Approximate values from a learned model for real and hypothetical materials (not simulated directly)

Si2F5Cl11O2 (space group P-1)
functional: ML-r²SCAN+rVV10
effective mass of a hole (m*_h): 8.3 mₑ

LiBa2BiTe (space group P63/mmc)
functional: ML-r²SCAN+rVV10
effective mass of a hole (m*_h): 0.52 mₑ

GeLa4Se7 (space group P-3m1)
functional: ML-r²SCAN+rVV10
effective mass of a hole (m*_h): 1.15 mₑ

C6H8IN3O2 (space group P-1)
functional: ML-r²SCAN+rVV10
effective mass of a hole (m*_h): 5.6 mₑ